Machine-learning estimates, not calculations

[ML-estimated HSE06 hybrid DFT] ZnGaInO4 (P2/m), Sb dopant on a Zn site neighboring a Sr dopant on an In site, chemically ordered alloy: pair binding energy (Sb_Zn^+1 + Sr_In^-1 → (Sb_Zn–Sr_In)^0, isolated defects minus complex) = 0.39 eV